Machine-learning estimates, not calculations

Task: estimate the ML-predicted HSE06 result for Sb on the Al sublattice as a nearest neighbour of one O atom in place of a host N atom in wurtzite AlN (remark: shallow levels aren't counted).
Answer: -1/-3 ionization level above the VBM 5.56 eV

Task: estimate the ML-estimated HSE06 result for the F_O substitutional defect with the Li interstitial as its nearest neighbour in monoclinic HfO2 in P21/c (remark: shallow levels aren't counted).
Answer: ε(0/-2) − E_V 5.61 eV

Task: estimate the ML-HSE06 result for a vacancy on the C sublattice paired with the P-on-Si substitution at nearest-neighbour distance in 4H-SiC in P63mc (remark: shallow levels aren't counted).
Answer: energy of the +1/0 transition above the valence band top 1.88 eV

Q: What does ML-predicted HSE06 give for Si on Ga's site next to Ti on Ga's site in wurtzite GaN (remark: shallow levels aren't counted)?
A: The transition level for +2/+1 relative to the VBM is 2.35 eV.

Q: What does estimated HSE06 give for Na on Hf's site next to Na on Zr's site in HfZrO4 in Pc (an ordered alloy) (remark: shallow levels aren't counted)?
A: The ε(-4/-6) − E_V is 2.34 eV.